These calculated values have been blurred a little, so none is exact

compound	space group	case	functional	binding energy E$_{b}$ for Si$_\text{Hf}^{-}$ + Si$_\text{Hf}^{-}$ -> (Si$_\text{Hf}$-Si$_\text{Hf}$)$^{2-}$ (positive means attraction) [eV]
monoclinic hafnium(IV) oxide	P2$_{1}$/c	Si$_\text{Hf}$-Si$_\text{Hf}$ associate	approximate HSE06	0.57